ML-r2SCAN+rVV10 on a learned potential's paths predicts that interstitial Na diffusion in Na2Cr2PuS6 (space group C2/m) (ion charge: 2, path: the easiest) has a migration barrier of 0.5 eV.
ML-HSE06 on a learned potential's paths predicts that Zn vacancy (V_Zn) diffusion in zinc aluminum telluride (space group I-4) (ion charge: 2, path: the easiest) has a migration barrier of 1.1 eV.
ML-HSE06 on a learned potential's paths predicts that interstitial Be diffusion in Hg3BeS4 (space group I-42m) (ion charge: 2, path: the easiest) has a migration barrier of 0.9 eV.
ML-HSE06 on a learned potential's paths predicts that Ca vacancy (V_Ca) diffusion in Ca3W2O9 (space group C2/c) (ion charge: 2, path: the easiest) has a migration barrier of 0.9 eV.
ML-HSE06 on a learned potential's paths predicts that Zr migration by the vacancy mechanism in Ba2ZrMoO6 (space group I4/mmm) (charge: 1, path: the easiest) has a migration barrier of 3.4 eV.
ML-r2SCAN+rVV10 on a learned potential's paths gives Sb vacancy (V_Sb) diffusion in Sb2Te2S (space group R-3m) (ion charge: 3, path: the easiest) a migration barrier of 1.1 eV.
ML-r2SCAN+U on a learned potential's paths gives vanadium vacancy (v_V) diffusion in CaThV2O8 (space group C2/c) (ion charge: 2, path: the easiest) a migration barrier of 2.0 eV.
ML-r2SCAN on a learned potential's paths gives Cu vacancy (V_Cu) diffusion in ScCu4Al (space group F-43m) (path: the easiest) a migration barrier of 0.8 eV.
ML-r2SCAN on a learned potential's paths predicts that Ho vacancy (V_Ho) diffusion in rhombohedral holmium oxide fluoride (ion charge: 3, path: the easiest) has a migration barrier of 3.0 eV.
ML-r2SCAN on a learned potential's paths predicts that S vacancy (V_S) diffusion in Ca2SeS (space group P6_3mc) (ion charge: -2, path: the easiest) has a migration barrier of 1.7 eV.
ML-r2SCAN on a learned potential's paths predicts that N vacancy (V_N) diffusion in Hf3In2N2 (space group R-3m) (path: the easiest) has a migration barrier of 2.5 eV.
ML-r2SCAN on a learned potential's paths predicts that Ni vacancy (V_Ni) diffusion in MnNi3 (space group Pm-3m) (path: the easiest) has a migration barrier of 1.2 eV.
ML-r2SCAN on a learned potential's paths predicts that Al vacancy (V_Al) diffusion in Ir3AlC2 (space group P6_3/mmc) (path: the easiest) has a migration barrier of 1.2 eV.
ML-HSE06 on a learned potential's paths gives V migration by the vacancy mechanism in AgTiVO5 (space group P212121) (charge: 3, path: the easiest) a migration barrier of 1.8 eV.
ML-HSE06 on a learned potential's paths gives O migration by the vacancy mechanism in ScGaO3 (space group Pnma) (charge: -2, path: the easiest) a migration barrier of 0.6 eV.
ML-r2SCAN on a learned potential's paths predicts that Cu migration by the interstitial mechanism in Y2GeCu2 (space group P4/mbm) (path: the easiest) has a migration barrier of 0.2 eV.
ML-r2SCAN on a learned potential's paths gives interstitial Ag diffusion in AgLiS (space group Pnma) (ion charge: 1, path: the easiest) a migration barrier of 0.0 eV.
ML-r2SCAN on a learned potential's paths gives vanadium vacancy (v_V) diffusion in V5Ge3 (space group P6_3/mcm) (path: the easiest) a migration barrier of 1.5 eV.
ML-HSE06 on a learned potential's paths gives Ag vacancy (V_Ag) diffusion in Ag2MgGeS4 (space group Cm) (ion charge: 1, path: the easiest) a migration barrier of 0.4 eV.
ML-HSE06 on a learned potential's paths predicts that Sr migration by the vacancy mechanism in SrBiO3 (space group P21/c) (charge: 2, path: the easiest) has a migration barrier of 2.0 eV.
ML-r2SCAN+rVV10 on a learned potential's paths predicts that Be vacancy (V_Be) diffusion in MgBe3SeS3 (space group P-1) (ion charge: 2, path: the easiest) has a migration barrier of 1.1 eV.
ML-r2SCAN on a learned potential's paths predicts that Li vacancy (V_Li) diffusion in Li2Cu(NO3)4 (space group P2_1/c) (ion charge: 1, path: the easiest) has a migration barrier of 0.6 eV.
ML-r2SCAN on a learned potential's paths gives interstitial Ni diffusion in FeNi3 (space group I4/mmm) (path: the easiest) a migration barrier of 0.2 eV.
ML-r2SCAN+rVV10 on a learned potential's paths gives Fe vacancy (V_Fe) diffusion in FeGeTe2 (space group R3m) (ion charge: 2, path: the easiest) a migration barrier of 1.0 eV.